Values estimated by a neural network for known or invented materials (not simulated directly):

Task: estimate the ML-r²SCAN result for a neutral Va_Ge center in YbTc6Ge4 (ytterbium technetium germanide) (space group R-3m, no. 166) (germanium chemical potential at its upper limit).
Answer: defect formation energy (no ionic relaxation) 3.05 eV

Q: What does ML-r²SCAN give for a neutral Va_Y center in intermetallic YSn2 (space group Cmcm, no. 63) (yttrium chemical potential at its upper limit)?
A: The defect formation energy (no ionic relaxation) is 3.83 eV.

Task: estimate the ML-r²SCAN result for a neutral Va_Y center in intermetallic YAgZn17 (space group P4mm, no. 99) (yttrium chemical potential at its upper limit).
Answer: defect formation energy (no ionic relaxation) 3.61 eV

Q: What does ML-r2SCAN+rVV10 give for a neutral Va_Sr center in Sr8MnCo7Si8 (strontium manganese cobalt silicide) (space group Pm, no. 6) (strontium chemical potential at its upper limit)?
A: The defect formation energy (no ionic relaxation) is 2.52 eV.

Q: What does ML-r²SCAN give for a neutral Va_N center in C17H15NO3 (space group P-1, no. 2) (nitrogen chemical potential at its upper limit)?
A: The defect formation energy (no ionic relaxation) is 5.6 eV.

Q: What does ML-r²SCAN give for a neutral Va_Ge center in TcTiGe (technetium titanium germanide) (space group P4/nmm, no. 129) (germanium chemical potential at its upper limit)?
A: The defect formation energy (no ionic relaxation) is 3.62 eV.

Task: estimate the ML-r2SCAN+rVV10 result for a neutral Zn vacancy in BaZnP14 (space group Pnma) (Zn-rich).
Answer: defect formation energy (no ionic relaxation) 2.91 eV

Q: What does ML-r²SCAN give for a neutral Fe vacancy in TiGaFe3C2 (space group C2) (Fe-rich)?
A: The defect formation energy (no ionic relaxation) is 1.52 eV.

Q: What does ML-r²SCAN give for a neutral Va_Al center in BaAlSi (barium aluminum silicide) (space group P-6m2, no. 187) (aluminum chemical potential at its upper limit)?
A: The defect formation energy (no ionic relaxation) is 1.45 eV.

Task: estimate the ML-r²SCAN result for a neutral Va_Ba center in intermetallic Ba3Co (space group Pnma, no. 62) (barium chemical potential at its upper limit).
Answer: defect formation energy (no ionic relaxation) 1.56 eV

Task: estimate the ML-r²SCAN result for a neutral V vacancy in TiV7Ge2B3 (space group P21) (V-rich).
Answer: defect formation energy (no ionic relaxation) 3.33 eV

Q: What does ML-r²SCAN give for a neutral O vacancy in Sr3Al3TaSi2O14 (space group P321) (O-rich)?
A: The defect formation energy (no ionic relaxation) is 6.5 eV.

Task: estimate the ML-r²SCAN result for a neutral Va_Y center in Y6AlSe4 (yttrium aluminum selenide) (space group Cmcm, no. 63) (yttrium chemical potential at its upper limit).
Answer: defect formation energy (no ionic relaxation) 1.30 eV

Q: What does ML-r²SCAN give for a neutral Va_Si center in FePd3Si4 (iron palladium silicide) (space group P21/m, no. 11) (silicon chemical potential at its upper limit)?
A: The defect formation energy (no ionic relaxation) is 1.44 eV.

Task: estimate the ML-r²SCAN result for a neutral Y vacancy in Y9Ga6Fe2NiSn3 (space group R3m) (Y-rich).
Answer: defect formation energy (no ionic relaxation) 2.81 eV

Task: estimate the ML-r²SCAN result for a neutral Va_Y center in YNi2Ge (yttrium nickel germanide) (space group Pnma, no. 62) (yttrium chemical potential at its upper limit).
Answer: defect formation energy (no ionic relaxation) 3.82 eV